These calculated values have been blurred a little, so none is exact

Within approximate r2SCAN, Mg diffusing interstitially in cuprite cuprous oxide (+2 charge state) (remark: The lowest form's or the saddle's largest moves, in the smaller cell and then in HSE06, add up to over 0.8 Å, so HSE06's value is less sure) is found to have an E_mig for 3D diffusion of 0.48 eV.